These calculated values have been blurred a little, so none is exact

Within approximate HSE06, Br in interstitial configuration, q = -1 in zinc-blende GaP (remark: The lowest form's or the saddle's largest moves, in the smaller cell and then in HSE06, add up to over 0.8 Å, so HSE06's value is less sure) is found to have a rate-limiting migration barrier (in all three dimensions) of 0.55 eV.
Zr migration by the interstitial mechanism in BeO in P63mc (wurtzite, charge +2) was studied in approximate r2SCAN (remark: If the spin changes on the way, to 2 unpaired electrons, the barrier in r2SCAN could be as low as 1.98 eV), where its activation energy for migration (within the (0 0 1) plane) equals 2.24 eV.
Within approximate HSE06, N(O) diffusing via V(O) in charge state -1 in Al2O3 (corundum) (remark: At the highest saddle the closed shell isn't the lowest electronic state) is found to have a hopping barrier for long-range diffusion (in all three dimensions) of 5.14 eV.
Migration of interstitial antimony in ZrSiO4 in I41/amd (zircon-type, charge -1) was studied in approximate HSE06, where its kinetic barrier to long-range diffusion (along [0 0 1]) equals 0.65 eV.
The P interstitial, q = -1 in MgO in Fm-3m (rock-salt) was studied in approximate r2SCAN, where its kinetic barrier to long-range diffusion (in all three dimensions) equals 0.86 eV.
Within approximate r2SCAN, interstitially diffusing O in fcc Pt is found to have a migration barrier (in all three dimensions) of 1.46 eV.